Rough figures, taken from calculations and perturbed at random.

For the ΔΦ_Bn of B_Si at the a-Ti0.50Si0.50/Si contact (plane 3, site 1, 4 Si neighbours, sample 5), approximate r2SCAN (Ansatz, on VASP's structure) yields 0.34 eV.
Note that the approximate HSE06 charge-state transition level (0/1+) under the CBM for the Al_Ge–P_Ge complex in alpha-quartz germania is about 5.27 eV.
For Ti_i migration in bixbyite indium(III) oxide (q = +4) (remark: In r2SCAN a form with the displaced host atom further from the guest, or the host further rearranged, lies up to 0.2 eV below the lowest compact form), we find the approximate HSE06 three-dimensional migration energy to be 0.80 eV.
We consider F migration by the interstitial mechanism in Al2O3 (R-3c, corundum, charge +1) (remark: At the highest saddle the closed shell isn't the lowest electronic state), for which the approximate r²SCAN E_m in the (0 0 1) plane is about 2.38 eV.
When the La_Hf–Mg_Hf complex in monoclinic hafnia (remark: the host may rearrange around La_Hf–Mg_Hf(0); the host may rearrange around La_Hf–Mg_Hf(-1)) is treated with approximate HSE06, the charge-state transition level (1-/0) referenced to the VBM is 0.57 eV.
Within the approximate HSE06 approximation, the charge-state transition level (1-/0) referenced to the VBM for the P_Se–V_W complex in 2H-tungsten diselenide (P6_3/mmc, no. 194) (remark: P_Se–v_W(0) can rearrange into a lower defect; P_Se–v_W can rearrange into a lower defect) takes the value -0.08 eV.
The approximate r²SCAN functional places the lowest energy found relative to the nearest-neighbour configuration for defects 4.4 Å apart in charge state 0 for the N_O–Ta_Zr complex in monoclinic zirconium dioxide at about 0.35 eV.
The value we adopt for the approximate r2SCAN+rVV10 work of separation (WoS) of a film of Ga(010) on WC-ended W2C(110) is 3.10 J/m^2.
